Ga<sub>3</sub>Co<sub>8</sub>SiC<sub>12</sub> (space group P4mm) by ML-r²SCAN → ρλ 29.0 ×10⁻¹⁶ Ω m²
Ir (100) on top of Ti<sub>2</sub>N (110) by ML-r2SCAN+rVV10 → work function difference (Ir minus Ti<sub>2</sub>N) 2.15 eV
P-31m BaSb2O6(11-20) on P63/m Si3N4(10-10) by ML-r2SCAN+rVV10 → shortest nearest-neighbor distance across the interface 1.65 Å
Sr<sub>2</sub>BiGaS<sub>5</sub> (space group Cmc2<sub>1</sub>) by ML-r²SCAN → longitudinal e<sub>max</sub> 0.26 C/m²
Ba4YCr3MoO15 (space group P-1) by ML-r²SCAN → volume dependence of the magnetic moment, ∂ln m/∂ln V 0.40
Cs<sub>2</sub>CdO<sub>2</sub> (space group I4/mmm) by ML-r2SCAN+rVV10 → hydrostatic pressure coefficient of the energy gap 16 meV/GPa
PdSiS<sub>2</sub> (space group P-6m2) by ML-r²SCAN → longitudinal sound velocity 4.66 km/s
Cs<sub>6</sub>K<sub>3</sub>LaSb<sub>4</sub> (space group Pm), evaluated at temperature T = 300 K by ML-r2SCAN+rVV10 → C<sub>V</sub> per unit volume 0.96 MJ/(m³ K)
VWP<sub>3</sub> (space group Cmcm) by ML-r²SCAN → imaginary part of the dielectric constant due to interband transitions at 1.5 eV 19.8
Sr<sub>3</sub>Bi(BO<sub>3</sub>)<sub>3</sub> (space group R-3) by ML-r²SCAN → electron effective mass along the c axis 1.75 m₀
NaThTaO<sub>5</sub> (space group P2<sub>1</sub>/m) by ML-r2SCAN + spin-orbit coupling → conduction band spin-splitting energy 0.0 meV
RaF2 (space group Fm-3m), (110) surface, from the bulk band edges by ML-r²SCAN → CBM depth below vacuum 0.01 eV
Y<sub>2</sub>Ag<sub>7</sub> (space group Cmcm) by ML-r²SCAN → cohesive energy of the solid 3.37 eV per atom
Ba<sub>2</sub>CuSeO<sub>6</sub> (space group I4/mmm), evaluated at temperature T = 300 K by ML-r²SCAN → median heat-carrier lifetime 4.8 ps
Cs10In2Ga2Si4Ag4Te11 (space group P21/c), Ag vacancy, in the growth that favours it most by ML-r2SCAN+rVV10 with HSE06 band edges (remark: further charges may be stable) → defect formation energy at the valence band maximum (q = 0) 0.71 eV
ScAsS (space group Pnma) by ML-r²SCAN → cohesive energy of the solid 4.81 eV per atom